Machine-learning estimates, not calculations

We ran estimated r²SCAN+rVV10 on Ru (10-11) (P6₃/mmc) deposited on Cu₂SiS₃ (010) (Cc) (remark: this method failed a lab check: work of separation) and found that its separation work is 2.65 J m⁻². When Ag₂SiO₃ (011) (P2₁2₁2₁) deposited on SrBi₂O₄ (100) (C2/m) is calculated with estimated r²SCAN+rVV10, the separation work is 0.82 J m⁻². When Zr₅Te₄ (110) (I4/m) deposited on PbBr₂ (101) (Pnma) is calculated with estimated r²SCAN+rVV10 (remark: this method failed a lab check: work of separation), the separation work is 0.55 J m⁻². When ThN (100) (Fm-3m) deposited on Rh₂P (110) (Fm-3m) is calculated with estimated r²SCAN+rVV10, the separation work is 2.81 J m⁻². When PrMg₂ (100) (Fd-3m) deposited on NaMgAs (101) (P4/nmm) is calculated with estimated r²SCAN+rVV10 (remark: this method failed a lab check: work of separation), the separation work is 1.19 J m⁻². We ran estimated r²SCAN+rVV10 on PrMg (100) (Pm-3m) deposited on PdHg (101) (P4/mmm) and found that its separation work is 2.39 J m⁻². We ran estimated r²SCAN+rVV10 on PrPt₂ (110) (Fd-3m) deposited on YZn (100) (Pm-3m) and found that its separation work is 3.47 J m⁻². We ran estimated r²SCAN+rVV10 on Fe (111) (Im-3m) deposited on ScTe (10-10) (P6₃/mmc) and found that its separation work is 2.02 J m⁻². When Hf₃Si₂ (100) (P4/mbm) deposited on CuAlTe₂ (110) (I-42d) is calculated with estimated r²SCAN+rVV10 (remark: this method failed a lab check: work of separation), the separation work is 1.95 J m⁻². We ran estimated r²SCAN+rVV10 on WC (10-11) (P-6m2) deposited on NbAs (101) (I4₁md) and found that its separation work is 3.74 J m⁻². We ran estimated r²SCAN+rVV10 on I4/mcm Ta2B(101) on P-3m1 SrMg2Bi2(10-11) (remark: this method failed a lab check: work of separation) and found that its separation work is 1.97 J m⁻². When Co₂FeAl (110) (Fm-3m) deposited on CoPt (100) (P4/mmm) is calculated with estimated r²SCAN+rVV10, the separation work is 4.05 J m⁻².